Approximate values from a learned model for real and hypothetical materials (not simulated directly).

Task: estimate the ML-r²SCAN+rVV10 result for rhombohedral RbSmO2(10-14)/orthorhombic CaZrO3(100), coincidence cell 2 (remark: this method failed a lab check).
Answer: ideal work of separation (W_sep) 0.93 J/m²

Q: What does ML-r²SCAN+rVV10 give for tetragonal Fe2B(101)/rhombohedral CdCl2(0001) (remark: this method failed a lab check)?
A: The ideal work of separation (W_sep) is 0.44 J/m².